Estimates from a network trained on simulations for real and hypothetical materials:

1. YBi2O4W (P4/mmm, tetragonal): ML-r²SCAN formation energy -1.96 eV/atom
2. MgO(100)/monoclinic HfZrO4(001) [ferroelectric hafnia (100)] interface: ML-r2SCAN+rVV10 with HSE06 band edges valence offset (film less substrate) 0.51 eV
3. LuOCl in bilayer form: ML-r2SCAN+rVV10 (remark: this method failed a lab check) work of separation 0.295 J/m²
4. Ta9Al15Ge8 (Amm2): ML-r²SCAN bulk modulus 150 GPa
5. In2MgGeN4 (I-4, tetragonal): ML-r2SCAN+rVV10, quasi-harmonic to first order mean linear thermal expansion at 300 K by r2SCAN 3.8 10⁻⁶/K
6. amorphous silicon-tellurium-selenium (24 at.% Si, 71 at.% Te and 5 at.% Se): ML-r2SCAN+D3 (remark: a learned potential made the glass) estimated gap without tail states 1.24 eV
7. film of ZrNi2Ga on 6H-SiC(0001): ML-r²SCAN interface energy 1.39 J/m²
8. MgF2(100)/ErNiSb(110) interface: ML-r2SCAN+rVV10 with HSE06 band edges (remark: 4f levels left out) valence offset (film less substrate) -7.17 eV
9. Al(Mg) alloy at 900 K: ML-r²SCAN free energy of segregation to grain boundaries -0.31 eV
10. CuSm3O (I-4m2, tetragonal), neutral point defect V(O), O-rich: ML-r²SCAN formation energy 6.68 eV
11. AcH(CN2) (C2/c, monoclinic), (001) facet: ML-r²SCAN ionization potential 4.97 eV
12. AlTi4B3Sb4O20 (R3, rhombohedral): ML-r2SCAN+U+rVV10 formation energy -2.55 eV/atom
13. GaAs0.25Sb0.75/Al0.9375Ga0.0625As0.9375Sb0.0625 heterojunction, strained to InP (001): ML-HSE06 + SOC (remark: this method failed a lab check) hole barrier from the first layer into the second 0.95 eV
14. a-(Si0.81Hf0.12Ge0.07)O2: ML-r2SCAN with HSE06's shift (remark: a learned potential made the glass; this method failed a lab check) estimated Tauc gap 6.43 eV
15. β-Al0.75Ga1.25O3/β-Al0.75In0.5Ga0.75O3 on β-Al0.25In0.25Ga1.5O3(−201): an ML model of a dielectric-dependent hybrid + SOC (remark: this method failed a lab check) electron barrier from the first layer into the second -0.27 eV
16. Pr2O2Se(0001)/ZrS2(0001) interface: ML-r2SCAN+rVV10 with HSE06 band edges (remark: 4f levels left out) valence offset (film less substrate) 1.30 eV